Formula; Symmetry; Theory; Remark; Predicted energy gap [eV]
CeBaCl6; C2/m; ML-hybrid DFT (HSE06); -; 2.9
BiFeTm; F-43m; ML-GW (G0W0 from HSE06); 4f levels left out; 0.3
Re2AuPdN4; Pmm2; ML-hybrid DFT (HSE06); -; 0.0
InRu2Mo2; P42/mnm; ML-hybrid DFT (HSE06); -; 0.0
C8H14Cl2Tl2N4S2; P21/c; ML-hybrid DFT (HSE06); -; 4.4
BiMg4PH4; R3m; ML-HSE06+D3; -; 0.8
CrIn2S4; Fd-3m; ML-hybrid DFT (HSE06); -; 0.0
Sn7Au6Si3P12; C2; ML-hybrid DFT (HSE06); -; 0.5
RbLa2(N3)5; P2/c; ML-hybrid DFT (HSE06); -; 4.4
LiCd2GaSe4; I-4; ML-hybrid DFT (HSE06); -; 2.2
BMnBi; F-43m; ML-hybrid DFT (HSE06); -; 0.0
Mn2RaAsP; Cm; ML-hybrid DFT (HSE06); -; 1.2